ML estimates for materials that may not exist

ML-r²SCAN+rVV10 with HSE06 band edges run on film of cadmium germanium arsenide (100) [I-42d] on CZTS(100) [I-4] finished: valence band offset of CdGeAs2 with respect to Cu2ZnSnS4 = 0.43 eV
ML-r²SCAN+rVV10 with HSE06 band edges run on HfGeSe3 in R-3, point defect Se_Ge (remark: further charges may be stable) finished: (-1/0) level relative to the valence band maximum = 0.50 eV
ML-DFT (r2SCAN) run on PbBa2B6O12 in R-3 finished: valence-band hole effective mass = 2.45 m_e
ML-r²SCAN+rVV10 run on amorphous B-Ba-Mg-Ca-O (cation ratio B:Ba:Mg:Ca = 36:29:19:16) (remark: a learned potential made the glass) finished: Young's modulus (Y) = 55 GPa
ML-r²SCAN+rVV10 run on amorphous Hf-Si-La-O (cation ratio Hf:Si:La = 65:27:8) (remark: a learned potential made the glass) finished: ΔEf = -3.52 eV atom⁻¹
ML-DFT (r2SCAN) run on YSi2 in Cmmm, (131) surface finished: surface formation energy = 0.73 J m-2
an ML model of a dielectric-dependent hybrid + SOC run on β-Al0.25In0.25Ga1.5O3/β-Al0.75Ga1.25O3 heterojunction, (−201) orientation, at the in-plane lattice constant of β-In0.5Ga1.5O3 (remark: this method failed a lab check) finished: valence band offset of β-Al0.25In0.25Ga1.5O3 with respect to β-Al0.75Ga1.25O3 = 0.13 eV
ML-r²SCAN with HSE06's shift run on amorphous Al43Hf41Si16 oxynitride with 31% N (remark: a learned potential made the glass; this method failed a lab check) finished: estimated Tauc gap energy ET = 4.21 eV
ML-DFT (r2SCAN) run on NbTa3LiRb3O12 in C2 finished: ε_inf = 4.38
ML-DFT (r2SCAN) run on Ga3Ta5 in P-31m finished: plasma frequency = 2.98 eV
ML-r²SCAN+rVV10 run on Ca2ZnSb2 in Ibam finished: valence-band hole effective mass = 0.36 m_e
ML-r²SCAN+rVV10 run on Ra12GeSb6Te3S2 in P-1 finished: elastic shear modulus = 16.4 GPa